Neural-network predictions for possibly hypothetical materials (not first-principles results)

We ran ML-r2SCAN on amorphous Mo43Ta49B8 (remark: a learned potential made the glass) and found that its ΔE$_{f}$ is 0.12 eV per atom. When MFM-300(In) (C$_{16}$H$_{8}$In$_{2}$O$_{10}$) is calculated with ML-HSE06, the ε(0) is 4.56.